Au dissolved in Cu at 400 K; ML-r2SCAN meta-GGA; Gibbs free energy of grain boundary segregation -0.34 eV
Y dissolved in Ru at 600 K; ML-r2SCAN meta-GGA; Gibbs free energy of grain boundary segregation -1.12 eV
Tc dissolved in Ti at 900 K; ML-r2SCAN meta-GGA; Gibbs free energy of grain boundary segregation -0.44 eV
Tl dissolved in Au at 400 K; ML-r2SCAN meta-GGA; Gibbs free energy of grain boundary segregation -0.42 eV
V dissolved in Co at 450 K; ML-r2SCAN meta-GGA; Gibbs free energy of grain boundary segregation -0.19 eV
N dissolved in Al at 450 K; ML-r2SCAN meta-GGA; Gibbs free energy of grain boundary segregation -0.39 eV
I dissolved in Al at 550 K; ML-r2SCAN meta-GGA; Gibbs free energy of grain boundary segregation -1.79 eV
Zr in Al at 400 K; ML-r2SCAN meta-GGA; Gibbs free energy of grain boundary segregation -0.47 eV
Y dissolved in Ag at 550 K; ML-r2SCAN meta-GGA; Gibbs free energy of grain boundary segregation -0.42 eV
Bi dissolved in Ni at 800 K; ML-r2SCAN meta-GGA; Gibbs free energy of grain boundary segregation -1.14 eV
Mn dissolved in Pt at 400 K; ML-r2SCAN meta-GGA; Gibbs free energy of grain boundary segregation 0.07 eV
F dissolved in Ni at 450 K; ML-r2SCAN meta-GGA; Gibbs free energy of grain boundary segregation -1.48 eV
Au dissolved in Al at 400 K; ML-r2SCAN meta-GGA; Gibbs free energy of grain boundary segregation -0.47 eV
Hg dissolved in Cu at 500 K; ML-r2SCAN meta-GGA; Gibbs free energy of grain boundary segregation -0.54 eV
Ti dissolved in Pt at 400 K; ML-r2SCAN meta-GGA; Gibbs free energy of grain boundary segregation -0.02 eV
Se dissolved in Ag at 700 K; ML-r2SCAN meta-GGA; Gibbs free energy of grain boundary segregation -0.31 eV
As dissolved in Al at 800 K; ML-r2SCAN meta-GGA; Gibbs free energy of grain boundary segregation -0.46 eV
Ru dissolved in Ta at 750 K; ML-r2SCAN meta-GGA; Gibbs free energy of grain boundary segregation -0.43 eV
Nb in Ni at 500 K; ML-r2SCAN meta-GGA; Gibbs free energy of grain boundary segregation -0.62 eV
Y dissolved in Ta at 750 K; ML-r2SCAN meta-GGA; Gibbs free energy of grain boundary segregation -0.94 eV
Na dissolved in Au at 650 K; ML-r2SCAN meta-GGA; Gibbs free energy of grain boundary segregation -0.23 eV
Li dissolved in Pd at 500 K; ML-r2SCAN meta-GGA; Gibbs free energy of grain boundary segregation -0.03 eV
Cl dissolved in Mo at 400 K; ML-r2SCAN meta-GGA; Gibbs free energy of grain boundary segregation -2.27 eV
Rh dissolved in Pd at 500 K; ML-r2SCAN meta-GGA; Gibbs free energy of grain boundary segregation -0.11 eV